# Estimates from a network trained on simulations for materials that may not exist

Calculations on Mo<sub>Al</sub> in AlCuSe<sub>4</sub>Zn<sub>2</sub> (I-42m) with ML-r2SCAN with HSE06 band edges (remark: further charges may be stable) yield a transition level above valence band (0/-1) of 2.02 eV.
Calculations on Al on Zr's site in Mg4ZrN4 (P-1) with ML-HSE (remark: further charges may be stable) yield a transition level above valence band (0/-1) of 0.66 eV.